compound, functional, remark, Φ_Bn [eV]
Ni2In/CdS(000-1), ML-r²SCAN with HSE06 band edges, this method failed a lab check, 0.32
VCoSi/3C-SiC(001), ML-r²SCAN with HSE06 band edges, this method failed a lab check, 0.40
Zr2Rh/CdTe(110), ML-r²SCAN with HSE06 band edges, this method failed a lab check, -0.12
Ti4P3/6H-SiC(0001), ML-r²SCAN with HSE06 band edges, this method failed a lab check, 0.70
Mg5Ga2/AlN(0001), ML-r²SCAN with HSE06 band edges, this method failed a lab check, 2.42
TiZn3 on O-terminated diamond(111), ML-r²SCAN with HSE06 band edges, this method failed a lab check, 3.40
TaS2 on AlGaN2(10-10), ML-r²SCAN with HSE06 band edges, this method failed a lab check, 1.89
CrB/AlGaAs2(001), ML-r²SCAN with HSE06 band edges, this method failed a lab check, 0.91
CaSi/BAs(001), ML-r²SCAN with HSE06 band edges, this method failed a lab check, 1.20
LaIr5 on BeTe(001), ML-r²SCAN with HSE06 band edges, this method failed a lab check, 1.69
VNi3 on InAs(110), ML-r²SCAN with HSE06 band edges, this method failed a lab check, -0.49
TaRu on ZnO(000-1), ML-r²SCAN with HSE06 band edges, this method failed a lab check, 0.08